Approximate values from a learned model for possibly hypothetical materials.

ML-r²SCAN gives TbPt3CuB (R32) a bulk resistivity at room temperature of 43 μΩ-cm.